Ir3V2Si (space group Fmmm, no. 69) by ML-r²SCAN → shear modulus 141 GPa
Cs3Rb2Ge15As6P9 (space group Cm) by ML-r²SCAN → shear modulus 18 GPa
SnAu3Ca2 (space group R-3m, no. 166) by ML-r²SCAN → shear modulus 27 GPa
Sc9TiS12 (space group Cmmm) by ML-r²SCAN → shear modulus 57 GPa
Ru12U2Si7 (space group P-6, no. 174) by ML-r²SCAN → shear modulus 97 GPa
CaTaTi2Ge2Bi2As2 (space group Pm, no. 6) by ML-r²SCAN → shear modulus 47 GPa
IrRuSr2O6 (space group R-3, no. 148) by ML-r²SCAN → shear modulus 66 GPa
Hf2RbSb3 (space group P-3m1, no. 164) by ML-r2SCAN+rVV10 → shear modulus 25 GPa